{"compound": "C₃H₈N₄O₂S", "space_group": "P2₁/c, #14", "system": "point defect V_{O}[0], O-rich", "method": "ML-r²SCAN+rVV10", "formation enthalpy [eV]": 2.7}
{"compound": "Co₈Ir₆₄B", "space_group": "P-31m, #162", "system": "B_Ir–Ir_B double antisite, charge: 0", "method": "ML-DFT (r2SCAN)", "antisite pair formation energy (nearby sites) [eV]": 1.2}
{"compound": "HgCaTe₂", "space_group": "P3m1, #156", "system": "point defect Li_{Ca}", "method": "ML-r²SCAN+rVV10 with HSE06 band edges", "remark": "further charges may be stable", "(-1/0) acceptor level above the valence band [eV]": 0.0}
{"compound": "Ca₂TiO₄(001) (I4/mmm) with a cubic GaSb(100) overlayer", "method": "ML-r²SCAN+rVV10", "remark": "this method failed a lab check", "separation work [J/m2]": 0.8}
{"compound": "Ti₂AlN on top of AlGaAs₂(001)", "method": "ML-DFT (r2SCAN)", "interfacial energy σ [J/m2]": -0.1}
{"compound": "Al₇Fe₆Co₅Rh", "space_group": "R3m, #160", "method": "ML-DFT (r2SCAN)", "estimated band-gap energy [eV]": 0.0}
{"compound": "PdZrF8", "space_group": "P-3c1", "method": "ML-r²SCAN+rVV10", "modulus of elasticity in shear [GPa]": 29}
{"compound": "AlZn₆Cu₉", "space_group": "P1, #1", "method": "ML-DFT (r2SCAN)", "Drude plasma frequency [eV]": 7.6}
{"compound": "Mg₂SiO₄", "space_group": "Imma, #74", "system": "point defect V_{Si}[0], Si-rich", "method": "ML-DFT (r2SCAN)", "formation enthalpy [eV]": 14.3}
{"compound": "Sn₇PtPb₂SeO₈", "space_group": "P2₁/m, #11", "method": "ML-r²SCAN+rVV10", "CBM effective mass [m0]": 0.4}
{"compound": "Pd(110)/ML arsenene", "method": "ML-r²SCAN+rVV10", "ideal work of separation (unrelaxed) [J/m2]": 2.6}
{"compound": "CoNb₂N₃", "space_group": "P-62m, #189", "system": "(10-10) surface", "method": "ML-DFT (LDA)", "E_surf [J/m2]": 2.6}
{"compound": "CdAs₄", "space_group": "P4₁2₁2, #92", "method": "ML-DFT (r2SCAN)", "average LTC at 300 K excluding isotope scattering, from r2SCAN Boltzmann transport calculations [W/m·K]": 1.2}
{"compound": "CdGe₃Sn", "space_group": "Pmmn, #59", "method": "ML-DFT (r2SCAN)", "Drude plasma frequency [eV]": 3.2}
{"compound": "VN(100)/ML ZrSe₂", "method": "ML-r²SCAN+rVV10", "ideal work of separation (unrelaxed) [J/m2]": 0.7}
{"compound": "a-Zn–As–Te–Se (31 at.% Zn, 20 at.% As, 36 at.% Te and 13 at.% Se)", "method": "ML-r²SCAN+rVV10", "remark": "a learned potential made the glass", "Young modulus [GPa]": 29}
{"compound": "Hf2W3N6", "space_group": "P63/mcm", "system": "(11-20) surface", "method": "ML-DFT (r2SCAN)", "E_surf [J/m2]": 2.2}
{"compound": "CsTlCo₂F₈", "space_group": "P6₃/mmc, #194", "method": "ML-r²SCAN+rVV10", "hole effective mass mh* [m0]": 21}
{"compound": "Ga₄TiO₈", "space_group": "C2/m, #12", "system": "point defect Nb_{Ti}", "method": "ML-DD-RSH-CAM", "remark": "further charges may be stable", "(0/+1) donor level above the valence band [eV]": 4.4}
{"compound": "In₃YO₆", "space_group": "R-3, #148", "system": "point defect V_{In}, in the growth that favours it most", "method": "ML-r²SCAN with HSE06 band edges", "remark": "further charges may be stable", "energy of defect formation with the Fermi level at the gap centre [eV]": 5.2}
{"compound": "β-(AlₓGa₁₋ₓ)₂O₃ (x = 0.625)–β-InGaO₃ heterointerface on β-Ga₂O₃(001)", "method": "an ML model of a dielectric-dependent hybrid with spin–orbit coupling", "remark": "this method failed a lab check", "VBM of β-Al₁.₂₅Ga₀.₇₅O₃ relative to β-InGaO₃ [eV]": -0.5}
{"compound": "CaZrS₃", "space_group": "Pnma, #62", "system": "point defect F_{S}, in the growth that favours it most", "method": "ML-r²SCAN with HSE06 band edges", "remark": "further charges may be stable", "energy of defect formation with the Fermi level at the gap centre [eV]": 0.2}
{"compound": "Ga₂InN₃", "space_group": "Imm2, #44", "method": "ML-r²SCANh", "εs": 11}
{"compound": "C₆H₁₂N₁₀O₃", "space_group": "Pnma, #62", "method": "ML-DFT (r2SCAN)", "εs": 4.2}
{"compound": "BaMnMo₂O₈", "space_group": "R-3, #148", "system": "at 300 K", "method": "ML-r²SCAN+U", "lattice contribution to thermal conductivity in the isotopically pure limit [W/m·K]": 1.4}
{"compound": "Nb₃Cr₃N", "space_group": "Fd-3m, #227", "system": "(211) surface", "method": "ML-DFT (r2SCAN)", "E_surf [J/m2]": 2.7}
{"compound": "AlCrSe₃", "space_group": "Cmc2₁, #36", "method": "ML-r²SCAN+rVV10", "hole effective mass mh* [m0]": 1.2}
{"compound": "a-Ta–Si–Se–S (44 at.% Ta, 5 at.% Si, 26 at.% Se and 25 at.% S)", "method": "ML-r²SCAN+rVV10", "remark": "a learned potential made the glass", "mass per unit volume [g/cm^3]": 9.2}
{"compound": "RhTe₂/ML HfSe₂", "method": "ML-r²SCAN+rVV10 with HSE06 band edges", "remark": "this method failed a lab check", "Schottky barrier height for electrons [eV]": 0.3}
{"compound": "MgMoAs2", "space_group": "P63/mmc", "method": "ML-DFT (r2SCAN)", "direction-averaged coefficient of linear thermal expansion (CLTE) at 300 K [10⁻⁶/K]": 9}
{"compound": "Zr₆Pd₂Au", "space_group": "I4/mmm, #139", "method": "ML-DFT (r2SCAN)", "bulk modulus [GPa]": 129}
{"compound": "SrGa4O7", "space_group": "C2/c", "system": "at 300 K", "method": "ML-DFT (r2SCAN)", "lattice contribution to thermal conductivity in the isotopically pure limit [W/m·K]": 5}